Machine-learning estimates, not calculations

compound & functional & remark & work of separation W_sep [J m-2] \\
\hline
Pm-3n Mo3Ge(111) on Im-3m V(110) & estimated r2SCAN+rVV10 & - & 4.84 \\
cubic RbH (100) covered by hexagonal LaSeF (10-10) & estimated r2SCAN+rVV10 & - & 0.53 \\
tetragonal TaP (001) covered by orthorhombic CaAg (001) & estimated r2SCAN+rVV10 & - & 2.5 \\
orthorhombic BaCeO3 (010) covered by cubic ZrRh3 (100) & estimated r2SCAN+rVV10 & this method failed a lab check: work of separation & 1.84 \\
tetragonal Ni3P (100) covered by TaN (10-10) [P-6m2] & estimated r2SCAN+rVV10 & - & 2.08 \\
trigonal PtSe2 (0001) covered by tetragonal Cr5B3 (112) & estimated r2SCAN+rVV10 & - & 2.43 \\
interface between Hf (0001) and WSi2 (001) (molybdenum disilicide type) & estimated r2SCAN+rVV10 & this method has passed no lab check, and failed one on pairs that react & 4.31 \\
cubic SrTl (100) covered by orthorhombic TiSi (110) & estimated r2SCAN+rVV10 & - & 1.63 \\
orthorhombic IrGe (001) covered by fcc Rh (111) & estimated r2SCAN+rVV10 & - & 3.65 \\
cubic HfW2 (110) covered by cubic TmMg (100) & estimated r2SCAN+rVV10 & - & 3.69 \\
Cmc21 BaMgF4(010) on F-43m TiPtGe(110) & estimated r2SCAN+rVV10 & - & 1.2 \\
tetragonal NbP (101) covered by fcc Ac (111) & estimated r2SCAN+rVV10 & - & 3.02 \\
Au(001) on Li3PO4(010) (lithiophosphate structure) & estimated r2SCAN+rVV10 & this method failed a lab check: a work of adhesion's change between two substrates & 0.59 \\
orthorhombic Ru2Si (100) covered by CsCl-type HoHg (110) & estimated r2SCAN+rVV10 & - & 3.58 \\
interface between Pb (111) and La2O3 (0001) (A-type sesquioxide type) & estimated r2SCAN+rVV10 & this method failed a lab check: a work of adhesion's change between two substrates & 0.42 \\
tetragonal SnO2 (110) covered by half-Heusler YPtSb (110) & estimated r2SCAN+rVV10 & - & 2.07 \\
cubic CsF (100) covered by tetragonal Ta2Se (001) & estimated r2SCAN+rVV10 & this method failed a lab check: work of separation & 0.27 \\
R-3m CdCl2(0001) on C2/c NdNbO4(22-1) & estimated r2SCAN+rVV10 & - & 0.56 \\
pyrite-type RuTe2 (100) covered by orthorhombic BaPd (010) & estimated r2SCAN+rVV10 & this method failed a lab check: work of separation & 1.42 \\
413 MAX phase AlTi4N3 (0001) covered by rhombohedral LaCuO3 (11-20) & estimated r2SCAN+rVV10 & - & 7.27 \\
interface between Ag (111) and Ga2O3 (11−20) (corundum structure) & estimated r2SCAN+rVV10 & this method failed a lab check: a work of adhesion's change between two substrates & 0.86 \\
rhombohedral KLaS2 (10-14) covered by tetragonal TiAlN2 (001) [rock salt (100)] & estimated r2SCAN+rVV10 & this method failed a lab check: work of separation & 0.84 \\
interface between Zr (0001) and LaGaO3 (100) (orthorhombic perovskite type) & estimated r2SCAN+rVV10 & this method failed a lab check: a work of adhesion's change between two substrates & 3.22 \\
Pm-3m YPd3(111) on P63/mmc Lu(0001) & estimated r2SCAN+rVV10 & - & 3.46 \\
Fm-3m Au(100) on P-3m1 CaCd2P2(10-11) & estimated r2SCAN+rVV10 & this method failed a lab check: work of separation & 1.39 \\
rhombohedral RbTmS2 (10-11) covered by L10 NbIr (100) & estimated r2SCAN+rVV10 & this method failed a lab check: work of separation & 1.52 \\
interface between Ba (110) and ReB2 (10−10) (rhenium diboride type) & estimated r2SCAN+rVV10 & this method has passed no lab check, and failed one on pairs that react & 2.5 \\
P6/mmm NbB2(11-20) on Pbam Ru5Si3(010) & estimated r2SCAN+rVV10 & - & 4.23 \\
Fddd TiSi2(111) on P63/mmc La(0001) & estimated r2SCAN+rVV10 & - & 2.7 \\
Cmcm ZrTe5(010) on P63/mmc Re(0001) & estimated r2SCAN+rVV10 & - & 1.39 \\
interface between Au (111) and KMgF3 (110) (cubic perovskite type) & estimated r2SCAN+rVV10 & this method failed a lab check: a work of adhesion's change between two substrates & 0.42 \\
cubic SnTe (100) covered by bcc Nb (110) & estimated r2SCAN+rVV10 & this method failed a lab check: work of separation & 2.69 \\